Estimated by a model fitted to DFT

Calculations on P63/mmc Ru(10-11) on Pnma Ir2Si(100) with ML-r2SCAN+rVV10 yield an ideal work of separation of 4.86 J/m².

Calculations on HfSiS(001) [P4/nmm] on top of TmIn3(100) [Pm-3m] with ML-r2SCAN+rVV10 yield an ideal work of separation of 1 J/m².

Calculations on AuSn4(001) [Ccce] on top of MnAl(001) [P4/mmm] with ML-r2SCAN+rVV10 yield an ideal work of separation of 2.25 J/m².

With ML-r2SCAN+rVV10, we obtain for V(110) on top of NbC(001) (remark: this method has passed no lab check, and failed one on pairs that react) an ideal work of separation of 4.36 J/m².

With ML-r2SCAN+rVV10, we obtain for BaMoO3(100) [Pm-3m] on top of SrNbO3(010) [Pnma] an ideal work of separation of 3.21 J/m².

With ML-r2SCAN+rVV10, we obtain for Im-3m V(100) on I41/amd Mo2N(101) an ideal work of separation of 5.1 J/m².

Calculations on Pt3Ge2(100) [Pnma] on top of SrCN2(11-20) [R-3m] with ML-r2SCAN+rVV10 (remark: this method failed a lab check: work of separation) yield an ideal work of separation of 1.08 J/m².

With ML-r2SCAN+rVV10, we obtain for La(111) [Fm-3m] on top of PrMg2(111) [Fd-3m] an ideal work of separation of 1.78 J/m².

Calculations on CoB(110) [Pnma] on top of LaSe(100) [Fm-3m] with ML-r2SCAN+rVV10 yield an ideal work of separation of 2.41 J/m².

With ML-r2SCAN+rVV10, we obtain for Al(001) on top of Ti-terminated Ti3AlC2(0001) (remark: this method has passed no lab check, and failed one on pairs that react) an ideal work of separation of 3.99 J/m².

With ML-r2SCAN+rVV10, we obtain for I4/mmm MoSi2(110) on F-43m GaN(110) (remark: this method failed a lab check: work of separation) an ideal work of separation of 2.17 J/m².

Calculations on Na3PaF8(110) [I4/mmm] on top of Cu2HgGeS4(110) [I-42m] with ML-r2SCAN+rVV10 yield an ideal work of separation of 0.6 J/m².